Machine-learning estimates, not calculations

orthorhombic HfO$_2$ [Pca2$_1$], Li$_{\mathrm{i}}$-O$_{\mathrm{i}}$ complex / ML-estimated HSE06 (remark: shallow levels aren't counted) / (2+/+) defect level above the top of the valence band 0.59 eV